Neural-network predictions for known or invented materials (not calculations):

- amorphous Si42Cu32Sc26 oxide: ML-r2SCAN (remark: a learned potential made the glass) formation energy per atom -2.81 eV per atom
- amorphous Ge7Sb4Te73As16: ML-r2SCAN+D3 (remark: a learned potential made the glass) formation energy per atom 0.09 eV per atom
- Se-Si-Sb glass (32 at.% Si and 17 at.% Sb, balance Se): ML-r2SCAN+D3 (remark: a learned potential made the glass) formation energy per atom -0.22 eV per atom
- aluminum silicon yttrium oxide glass (Al0.48Si0.44Y0.08O1.72): ML-r2SCAN (remark: a learned potential made the glass) formation energy per atom -3.08 eV per atom